Machine-learning estimates, not calculations

estimated r2SCAN+rVV10 run on AlO2H(100) covered by CaB2O4(001) finished: work of separation = 0.6 J/m²
estimated r2SCAN+rVV10 run on ZrN(100) covered by Fe2B(001) finished: work of separation = 2.6 J/m²
estimated r2SCAN+rVV10 run on Y3Ge5(001) covered by ScAl3(100) finished: work of separation = 2.6 J/m²
estimated r2SCAN+rVV10 run on SiC(110) (F-43m) covered by NaScO2(10-14) finished: work of separation = 2 J/m²
estimated r2SCAN+rVV10 run on Zn2SnO4(101) [spinel (111)] covered by PrMg2(111) (remark: this method failed a lab check: work of separation) finished: work of separation = 2.9 J/m²
estimated r2SCAN+rVV10 run on P6/mmm HfB2(0001) on Pm-3m HfRu(100) finished: work of separation = 5.9 J/m²
estimated r2SCAN+rVV10 run on C2/m Hf2Te(001) on I4/mmm ZrH2(101) finished: work of separation = 1.3 J/m²
estimated r2SCAN+rVV10 run on Cu3AsS4(110) covered by YCuS2(100) finished: work of separation = 0.4 J/m²
estimated r2SCAN+rVV10 run on KBr(100) covered by ThGe(100) (remark: this method failed a lab check: work of separation) finished: work of separation = 0.3 J/m²
estimated r2SCAN+rVV10 run on Bi2Te3(0001) covered by AlB2(0001) (remark: this method failed a lab check: work of separation) finished: work of separation = 0.4 J/m²
estimated r2SCAN+rVV10 run on hexagonal GaN(0001)A covered by NbB2(11-20) (remark: this method failed a lab check: work of separation) finished: work of separation = 3.4 J/m²
estimated r2SCAN+rVV10 run on NaF(100) covered by CsN3(100) finished: work of separation = 0.2 J/m²
estimated r2SCAN+rVV10 run on Im-3m Cr(110) on Pm-3m RbAu(100) (remark: this method failed a lab check: work of separation) finished: work of separation = 1.5 J/m²
estimated r2SCAN+rVV10 run on Sr3SiO(010) covered by FeNi3(110) (remark: this method failed a lab check: work of separation) finished: work of separation = 1.6 J/m²
estimated r2SCAN+rVV10 run on Ta(110) covered by ZrMo2(111) finished: work of separation = 5.7 J/m²
estimated r2SCAN+rVV10 run on MgGeAs2(100) covered by SnF4(001) finished: work of separation = 0.7 J/m²
estimated r2SCAN+rVV10 run on Ir3Si(110) covered by TaAs(001) finished: work of separation = 6.2 J/m²
estimated r2SCAN+rVV10 run on monoclinic Ga2O3(100) covered by Rh(100) (remark: this method failed a lab check: work of separation) finished: work of separation = 1.2 J/m²
estimated r2SCAN+rVV10 run on ZnP2(001) covered by Hf3Si2(100) (remark: this method failed a lab check: work of separation) finished: work of separation = 2.6 J/m²
estimated r2SCAN+rVV10 run on Hf(0001) bonded to TiO2(101) (rutile structure) (remark: this method failed a lab check: a work of adhesion's change between two substrates) finished: work of separation = 3 J/m²
estimated r2SCAN+rVV10 run on Pb(001) on TaN-ended Ta2N(−12−11) (ε-Fe2N structure) (remark: this method has passed no lab check, and failed one on pairs that react) finished: work of separation = 1.8 J/m²
estimated r2SCAN+rVV10 run on P6/mmm YCu5(11-21) on Fm-3m Au(110) finished: work of separation = 3.1 J/m²
estimated r2SCAN+rVV10 run on Pm-3m ZrIr3(100) on P63/mmc TiSe(10-10) finished: work of separation = 3.5 J/m²
estimated r2SCAN+rVV10 run on I41md NbP(001) on Pnnm RuSb2(010) (remark: this method failed a lab check: work of separation) finished: work of separation = 2.7 J/m²